amorphous Hf79Mg13Ti8 oxide by ML-r²SCAN+rVV10 (remark: a learned potential made the glass) => mass per unit volume 8.6 g/cc
amorphous W0.56La0.44O2.34 by ML-r²SCAN+rVV10 (remark: a learned potential made the glass) => mass per unit volume 6.3 g/cc
amorphous Cu0.65Ti0.12Ni0.11N0.12 by ML-DFT-r2SCAN (remark: a learned potential made the glass) => mass per unit volume 7.8 g/cc
amorphous Si44Al40Y16 oxynitride with 30% N by ML-r²SCAN+rVV10 (remark: a learned potential made the glass) => mass per unit volume 3.3 g/cc
amorphous GeSiOxNy (Ge:Si = 77:23, O:N = 89:11) by ML-r²SCAN+rVV10 (remark: a learned potential made the glass) => mass per unit volume 3.6 g/cc
amorphous Zn45W45Ba10 oxide by ML-r²SCAN+rVV10 (remark: a learned potential made the glass) => mass per unit volume 5.9 g/cc
amorphous Zr0.51Fe0.49 by ML-DFT-r2SCAN (remark: a learned potential made the glass) => mass per unit volume 7.0 g/cc
amorphous Hf0.6Zr0.2Y0.2O1.9 by ML-r²SCAN+rVV10 (remark: a learned potential made the glass) => mass per unit volume 7.9 g/cc
amorphous B0.58Zr0.22Zn0.2O1.51 by ML-r²SCAN+rVV10 (remark: a learned potential made the glass) => mass per unit volume 3.6 g/cc
amorphous Ga0.55In0.41Zn0.04O1.48 by ML-r²SCAN+rVV10 (remark: a learned potential made the glass) => mass per unit volume 6.0 g/cc
amorphous Al46Ca35Ba19 oxynitride with 17% N by ML-r²SCAN+rVV10 (remark: a learned potential made the glass) => mass per unit volume 3.6 g/cc
amorphous Si67Al28Y5 oxide by ML-r²SCAN+rVV10 (remark: a learned potential made the glass) => mass per unit volume 2.5 g/cc
amorphous SiPLaZnOx (Si:P:La:Zn = 87:6:4:3) by ML-r²SCAN+rVV10 (remark: a learned potential made the glass) => mass per unit volume 2.5 g/cc
amorphous Ta0.17Te0.73Se0.1 by ML-r²SCAN+rVV10 (remark: a learned potential made the glass) => mass per unit volume 6.2 g/cc
amorphous Ge0.47As0.3Te0.13Se0.1 by ML-r²SCAN+rVV10 (remark: a learned potential made the glass) => mass per unit volume 5.1 g/cc
amorphous Ga0.4Sn0.33In0.19W0.08O1.785 by ML-r²SCAN+rVV10 (remark: a learned potential made the glass) => mass per unit volume 6.2 g/cc
amorphous Ag80W15Si5 oxide by ML-r²SCAN+rVV10 (remark: a learned potential made the glass) => mass per unit volume 7.4 g/cc
amorphous Fe0.49Nb0.2B0.31 by ML-DFT-r2SCAN (remark: a learned potential made the glass) => mass per unit volume 7.4 g/cc
amorphous Fe0.83Ga0.05Al0.05B0.07 by ML-DFT-r2SCAN (remark: a learned potential made the glass) => mass per unit volume 7.3 g/cc
amorphous In0.05Ge0.07Te0.15Se0.73 by ML-r²SCAN+rVV10 (remark: a learned potential made the glass) => mass per unit volume 4.7 g/cc
amorphous B78Zn15Ag7 oxide by ML-r²SCAN+rVV10 (remark: a learned potential made the glass) => mass per unit volume 2.8 g/cc
amorphous Al0.2Si0.1As0.09Se0.61 by ML-r²SCAN+rVV10 (remark: a learned potential made the glass) => mass per unit volume 3.7 g/cc
amorphous In0.6Sn0.32Ga0.08O1.66 by ML-r²SCAN+rVV10 (remark: a learned potential made the glass) => mass per unit volume 6.7 g/cc
amorphous Fe0.69Ta0.11B0.2 by ML-DFT-r2SCAN (remark: a learned potential made the glass) => mass per unit volume 9.0 g/cc